Estimated by a model fitted to DFT

ZnSe in F-43m, In migration by the vacancy mechanism, zinc-blende, on Zn's site, paired with a vacancy of Zn, charge -1 by estimated HSE06 -> migration barrier 1.55 eV